None of the values below was calculated or measured; each is a machine-learned estimate of what the named method would yield. Some random noise has been added.

For a system consisting of MoO2(010) (tugarinovite structure) coated with Re(0001), with an amount of N equivalent to 0.62 ML at the boundary (remark: this method has passed no lab check, and failed one on pairs that react), the ML-estimated r2SCAN+rVV10 relaxed work of adhesion is 0.4 J/m².
Our ML-estimated r2SCAN estimate of the relaxed separation energy per unit area for Mg(0001) on B-ended MgB2(0001) (aluminium diboride structure) with 7.0 atoms of P per square nanometre trapped beneath the film (remark: not checked against measurements) is 1.8 J/m2.
The ML-estimated r2SCAN value of the work of separation (relaxed separated slabs minus the joined interface, per unit area, with the impurity on its preferred side) for the Ir(111)/MoB2(10-14) (rhombohedral MoB2 structure) boundary decorated with B at 12.8 atoms per nm² (remark: not checked against measurements) is about 3.47 J/m2.
The ML-estimated r2SCAN work of separation after relaxation for a layer of Ga(010) on a substrate of WSi-ended W5Si3-type W5Si3(110) with P at 4.0 atoms per nm² sandwiched between them (remark: not checked against measurements) is 1.5 J/m².
The entry for the In(101)/B-type pentoxide-type Ta2O5(111) interface with Zr at an areal density of 3.0 nm^-2 (remark: not checked against measurements) records the ML-estimated r2SCAN relaxed work of separation (cost per unit area of detaching the film, with the impurity on the more favourable face) as about 0.9 J/m2.
In the ML-estimated r2SCAN+rVV10 description of an overlayer of Ni(111) on zircon-type HfSiO4(100) with 5.1e14 atoms/cm² of Cl at the buried interface (remark: this method failed a lab check: a work of adhesion's change between two substrates), the relaxed film-substrate work of separation is 0.6 J/m2.
Going by ML-estimated r2SCAN, the relaxed adhesion energy (work per area to split the interface, minimized over which surface keeps the impurity) for an overlayer of Ag(001) on rutile-type MgF2(100) with 3.6 O atoms per square nanometre at the buried interface (remark: not checked against measurements) should be 0.40 J/m2.
The interfacial work of separation obtained with ML-estimated r2SCAN+rVV10 for a film of CuAu(101) on rutile-type SnO2(101) with H at 0.20 monolayer coverage at the interface (remark: this method failed a lab check: a work of adhesion's change between two substrates) is 1.27 J/m2.
As for the Cu(001)/TiO2-ended BaTiO3(001) (cubic perovskite structure) stack with 1/3 ML of Mg between the layers (remark: not checked against measurements), the relaxed separation work (lower of the values for leaving the impurity on the film or on the substrate) with ML-estimated r2SCAN comes out at about 1.7 J/m2.
Method: ML-estimated r2SCAN+rVV10; property: film-substrate work of separation (including relaxation, with the impurity remaining on the surface where it is more stable); structure: Ni(001) bonded to rock salt-type TiN(001) with Al impurities at 6.2e14 cm⁻² in between (remark: this method has passed no lab check, and failed one on pairs that react); value: 2.1 J/m2.
Using ML-estimated r2SCAN, we find that the film-substrate work of separation (including relaxation, with the impurity remaining on the surface where it is more stable) for a film of TiN(001) on SiC(110) (zinc blende structure) with Ti at 7.5 atoms per nm² at the interface (remark: not checked against measurements) is 2.31 J/m².
Q: What is the ML-estimated r2SCAN+rVV10 relaxed work of adhesion for Au(001) in contact with MnP-type NiSi(011) across an interface containing H at a coverage of 0.42 ML (remark: this method has passed no lab check, and failed one on pairs that react)? A: about 1.8 J/m².
We report the ML-estimated r2SCAN relaxed film-substrate work of separation for V(110) on NaF(001) (rock salt structure) with 9.6 atoms of C per square nanometre trapped beneath the film (remark: not checked against measurements) as about 0.64 J/m2.
Applied to a film of Ta(110) on bixbyite-type In2O3(110) with P impurities at 2.8e14 cm⁻² at the interface (remark: this method failed a lab check: a work of adhesion's change between two substrates), ML-estimated r2SCAN+rVV10 gives the work of separation (relaxed separated slabs minus the joined interface, per unit area, with the impurity on its preferred side) as 2.6 J/m².
Turning to the Sn(100)/LiNbO3(11-20) (lithium niobate structure) boundary decorated with C at an areal density of 5.7 nm^-2 (remark: this method failed a lab check: a work of adhesion's change between two substrates), the ML-estimated r2SCAN+rVV10 relaxed work of separation (impurity left on the energetically preferred surface) amounts to about 0.3 J/m2.
This section concerns the TiN(001)/Fe2P-type Pd2Si(11-21) interface after the addition of a sheet density of 1.3e15 B atoms per cm² (remark: not checked against measurements), whose work of separation (relaxed separated slabs minus the joined interface, per unit area, with the impurity on its preferred side) in ML-estimated r2SCAN is 1.74 J/m².
